These calculated values have been blurred a little, so none is exact.

Here the energy on the substitutional site in the fifth atomic layer of Si relative to the main interface site for Mg replacing Ge or Si at the interface between Si0.75Ge0.25 and the Si(110) substrate (1.19×10¹⁴ cm⁻²) (remark: another sort of site lies lower; the alloy is an ordered stand-in) is given by approximate r2SCAN meta-GGA as about 0.2 eV.
In the case of Be in place of Ga or In at the interface of In0.5Ga0.5P on GaAs(001) (1.56×10¹⁴ per cm²), the energy to move the impurity from the main interface site to the Ga site in the fourth atomic layer of GaAs from approximate HSE06 hybrid DFT is -0.01 eV.
In the approximate r2SCAN meta-GGA description of N in place of As at the interface of In0.25Ga0.75As on GaAs(001) (1.56×10¹⁴ per cm²), the relative energy when substituting for As in the 8th GaAs atomic layer (main interface site = 0) is about 0.17 eV.
Applied to the Zn-for-Ga or Zn-for-In substitution at the heterointerface of In0.25Ga0.75As on (001)-oriented GaAs (1.56×10¹⁴ cm⁻²), approximate r2SCAN meta-GGA gives the relative energy when substituting for Ga in the first GaAs atomic layer (main interface site = 0) as 0.04 eV.
When thallium occupying Ge or Si lattice sites at the interface of germanium on (001)-oriented silicon (1.69×10¹⁴ cm⁻²) is treated with approximate r2SCAN meta-GGA, the total energy with the impurity replacing Ge in the first atomic layer of Ge minus that with it at the main interface site is about 0.14 eV.
Applied to F as an interstitial at the interface of AlAs on GaAs(001) (1.56×10¹⁴ per cm²), approximate r2SCAN meta-GGA gives the energy at an interstitial site in the interface with respect to the main interfacial site as -0.01 eV.
The predicted energy at the Al site in bulk Al0.25Ga0.75As relative to the main interface site for the Fe-for-Al or Fe-for-Ga substitution at the heterointerface of Al0.25Ga0.75As on (001)-oriented GaAs (1.56×10¹⁴ cm⁻²), using approximate r2SCAN meta-GGA, is about -0.02 eV.
Our approximate r2SCAN meta-GGA estimate of the E_rel (Si site, Si0.75Ge0.25 atomic layer 2, main interface site = 0) for Ga in place of Ge or Si at the interface of Si0.75Ge0.25 on Si(110) (1.19×10¹⁴ per cm²) (remark: the alloy is an ordered stand-in) is -0.01 eV.
Entry for S replacing Ge or Si at the interface between Si0.75Ge0.25 and the Si(001) substrate (1.69×10¹⁴ cm⁻²) (remark: the alloy is an ordered stand-in): approximate HSE06 hybrid DFT E_rel (Ge site, Si0.75Ge0.25 atomic layer 2, main interface site = 0) = 0.0 eV.
In approximate r2SCAN meta-GGA, the relative energy when substituting for In in the first InP atomic layer (main interface site = 0) associated with Cd in place of Ga or In at the interface of In0.5Ga0.5As on InP(001) (1.43×10¹⁴ per cm²) is 0.0 eV.
Going by approximate HSE06 hybrid DFT, the energy at the N site in bulk GaN relative to the main interface site for O replacing N at the interface between In0.25Ga0.75N and the GaN(0001) substrate (2.85×10¹⁴ cm⁻²) should be 0.4 eV.
System: substitutional Zn on Ge or Si sites at the Si0.5Ge0.5/Ge(001) interface (1.55×10¹⁴ cm⁻²) (remark: the alloy is an ordered stand-in); functional: approximate r2SCAN meta-GGA; energy at the Si site in bulk Si0.5Ge0.5 relative to the main interface site: 0.3 eV.
Evaluating the energy for Si-site substitution in the third atomic layer of Si with respect to the main interfacial site for selenium occupying Ge or Si lattice sites at the interface of germanium on (111)-oriented silicon (1.95×10¹⁴ cm⁻²) with approximate r2SCAN meta-GGA gives 0.00 eV.
For interstitial bromine at the interface of GaAs grown on (001)-oriented germanium (1.55×10¹⁴ cm⁻²) (remark: another sort of site lies lower), the relative energy of an interstitial in bulk germanium (main interface site as zero) expected from approximate HSE06 hybrid DFT is 0.07 eV.
For the total energy with the impurity replacing Ge in the first atomic layer of Ge minus that with it at the main interface site of Bi in place of Ge at the interface of GaAs on Ge(001) (1.55×10¹⁴ per cm²), approximate r2SCAN meta-GGA yields 0.04 eV.
